Calculated results with some random noise added

ZnTe [F-43m, #216], interstitial vanadium diffusion, zinc-blende, q=+2, unpaired electrons: 3
functional: approximate HSE06 hybrid DFT
remark: The search reached its limit of time before it had tried every likely hop, so a lower path is likelier than usual
migration barrier for 3D percolation: 1.56 eV

AlAs [F-43m, #216], Vac<sub>Al</sub>-mediated Ca<sub>Al</sub> diffusion, zinc-blende, q=-4
functional: approximate HSE06 hybrid DFT
remark: The guest and the vacancy have formal charges of one sign, so they may repel, and be kept together only by the definition; In r2SCAN a form with the empty site further from the guest, or the host further rearranged, lies up to 0.1 eV below the lowest compact form; The r2SCAN search in 216 sites also met a path whose top is at only about 1.5 eV
migration barrier for 3D percolation: 2.02 eV

SrTiO<sub>3</sub> [I4/mcm, #140], interstitial calcium (Ca<sub>i</sub>) diffusion, tetragonal, q=+2
functional: approximate r2SCAN meta-GGA
migration barrier for 3D percolation: 0.93 eV

YF<sub>3</sub> [Pnma, #62], interstitial cobalt (Co<sub>i</sub>) diffusion, orthorhombic, q=0, unpaired electrons: 1
functional: approximate HSE06 hybrid DFT
barrier to migration in the [0 1 0] direction: 0.38 eV

HfO<sub>2</sub> [P2<sub>1</sub>/c, #14], interstitial tantalum (Ta<sub>i</sub>) diffusion, monoclinic, q=+2, unpaired electrons: 1
functional: approximate r2SCAN meta-GGA
barrier to migration in the [1 0 1] direction: 2.57 eV

ZrO<sub>2</sub> [P2<sub>1</sub>/c, #14], interstitial tungsten (W<sub>i</sub>) diffusion, monoclinic, q=+2
functional: approximate HSE06 hybrid DFT
barrier to migration in the [1 0 1] direction: 3.4 eV

Al2O3 [C2/m], Mn migration by the interstitial mechanism, θ-phase, charge +2, unpaired electrons: 5
functional: approximate r2SCAN meta-GGA
barrier to migration in the [0 1 0] direction: 0.33 eV

InP [F-43m], Si migration by the vacancy mechanism, zinc-blende, on In's site, paired with a vacancy of In, charge -2
functional: approximate r2SCAN meta-GGA
migration barrier for 3D percolation: 3.48 eV

BN [F-43m, #216], interstitial silver (Ag<sub>i</sub>) diffusion, zinc-blende, q=0, unpaired electrons: 1
functional: approximate r2SCAN meta-GGA
migration barrier for 3D percolation: 2.87 eV

SiGe [F-43m], He migration by the interstitial mechanism, ordered zinc-blende, charge 0
functional: approximate r2SCAN meta-GGA
migration barrier for 3D percolation: 1.09 eV

TiO<sub>2</sub> [I4<sub>1</sub>/amd, #141], interstitial zinc (Zn<sub>i</sub>) diffusion, anatase, q=+2
functional: approximate HSE06 hybrid DFT
migration barrier for 3D percolation: 0.66 eV

HfZrO4 [Pc], As migration by the interstitial mechanism, ordered ferroelectric, charge -1
functional: approximate HSE06 hybrid DFT
barrier to migration in the [0 0 1] direction: 0.84 eV